Estimates, from a fitted model

# ML-estimated formation enthalpy [eV/atom]; ML-estimated coefficient of thermal conductivity [W/(m K)]; ML-estimated bulk modulus [GPa]
CeMg4 is -0.10 13.7 38.4
Sc2Co17 is -0.14 33.9 160
GaHoO3 is -3.14 6.7 188
SrSi2O5 is -3.26 2.76 107
ordered Al1.75In0.25O3 is -3.24 7.1 203
CaB2C2O8 is -2.32 3.27 66
double perovskite Cs2NaTbCl6 is -2.50 0.75 21.0
Si3Pt (space group Pm-3n, no. 223) is -0.18 14.9 140
TlAg9Se5 is -0.15 0.194 54
Tb2CdO4 is -3.12 2.94 133
Nb3Au2Br6Cl15 is -0.99 0.76 12.7
Sb3Tb5 is -1.14 5.3 69
Ga2IrO4F2 is -1.89 5.0 125
Ga2Ge is -0.02 36.3 63
Mn3.86Ge0.14 is -0.07 5.0 132
La2As5 is -0.99 1.87 62
DyRhO3 is -2.50 4.45 200
Y5P3 is -1.45 4.83 82
ZrCd2 is -0.22 20.7 88
In5Co2 is -0.07 6.3 92
Mg2Sc is -0.10 23.6 51
Cu3AuS2 (space group I4132) is -0.21 0.71 80
Hg3S4 is -0.19 0.72 32.0
InSCl is -1.04 1.97 23.6